Approximate values: calculated results with some random noise added.

For the upper limit of the migration energy for three-dimensional diffusion for Ni diffusing interstitially in zircon-type hafnium(IV) silicate (q = 0), the approximate DFT (r2SCAN) value is 2.22 eV.
Estimated upper limit of the migration energy for three-dimensional diffusion for Si migration by the interstitial mechanism in Al2O3 (C2/m, θ-phase, charge +4) (remark: In r2SCAN a form with the displaced host atom further from the guest, or the host further rearranged, lies up to 0.2 eV below the lowest compact form) (approximate DFT (r2SCAN)): 2.66 eV.
Approximate DFT (r2SCAN) upper limit of the migration energy for three-dimensional diffusion for P diffusing interstitially in polar orthorhombic hafnium(IV) oxide (q = +5): 3.04 eV.
The short answer is that the approximate DFT (r2SCAN) upper limit of the migration energy for three-dimensional diffusion for the Al–vacancy pair moving on the La sublattice in hexagonal lanthanum sesquioxide (q = -3) (remark: The lowest form's or the saddle's largest moves, in the smaller cell and then in HSE06, add up to over 0.8 Å, so HSE06's value is less sure) is 2.43 eV.
In the approximate DFT (r2SCAN) description of K migration by the interstitial mechanism in SnO2 (P42/mnm, rutile, charge +1), the upper limit of the migration energy for three-dimensional diffusion is 2.62 eV.
When the Nb–vacancy pair moving on the Hf sublattice in polar orthorhombic hafnium(IV) oxide (q = -3) (remark: The r2SCAN search in the smaller supercell gave a path whose top lies 0.3 eV above this path's highest saddle in that same cell) is treated with approximate DFT (r2SCAN), the upper limit of the migration energy for three-dimensional diffusion is about 4.91 eV.
Evaluating the upper limit on E_mig for (0 1 0) in-plane diffusion for Si diffusing interstitially in polar orthorhombic hafnium(IV) oxide (q = 0) with approximate DFT (r2SCAN) gives 1.4 eV.
[approximate DFT (r2SCAN)] The upper limit on E_mig for (0 1 0) in-plane diffusion for W migration by the interstitial mechanism in HfO2 (Pca21, polar orthorhombic, charge +6) is 2.30 eV.
